formula, space group, method, Fröhlich coupling constant α for electrons
Sr3Si2P4, C2/c, ML-r²SCAN+rVV10 and r²SCAN, 0.87
Y2Zr2O5Se2, I4/mmm, ML-r²SCAN, 2.09
Pb3LaRhTi3O12, R3, ML-r²SCAN, 2.72
In3Pm3Ca2O11, Imm2, ML-r²SCAN, 1.93
LuSbF8, P21/m, ML-r²SCAN, 4.6
Ta6Ba4O19, I23, ML-r²SCAN, 2.70
lithium strontium orthophosphate (LiSrPO4), Pna21, ML-r²SCAN, 2.96
sodium lanthanum disulfide (NaLaS2), R-3m, ML-r²SCAN+rVV10 and r²SCAN, 2.17
Ti3Ac4S6O6, P21/c, ML-r²SCAN, 3.8
CuLa2KS4, Cmcm, ML-r²SCAN, 2.22
LiH6ClO6F2, P-1, ML-r²SCAN+rVV10 and r²SCAN, 4.2
CrAgTeS, R-3m, ML-r²SCAN+rVV10 and r²SCAN, 0.55
BiNiScCa3Na3Sb3, P-1, ML-r²SCAN, 1.02
Cd3ZnS4, Im-3m, ML-r²SCAN+rVV10 and r²SCAN, 0.80
AgBeB2PO7, P-1, ML-r²SCAN, 2.82
RbMgCl3, P63/mmc, ML-r²SCAN+rVV10 and r²SCAN, 3.68